Machine-learning estimates, not calculations

According to ML-r2SCAN+rVV10, MgPdF6(01-12) covered by monoclinic MoO2(010) (remark: this method failed a lab check: work of separation) has a work per unit area to separate the interface into two free surfaces of 1.6 J m⁻².
At the ML-r2SCAN+rVV10 level, ScPt(110) covered by Nb2C(100) shows a work per unit area to separate the interface into two free surfaces of 2.7 J m⁻².